Estimates from a network trained on simulations for possibly hypothetical materials (not calculations).

Crystal, Space group, Method, Remark, Result
tetragonal Zn3V2O8 (trizinc divanadate), "P-4, #81", ML-PBEsol, -, K_0 63 GPa
a-Ga23Si13As20Se29S15 (at.%), -, ML-r²SCAN+D3, a learned potential made the glass, ΔE_f -0.38 eV/atom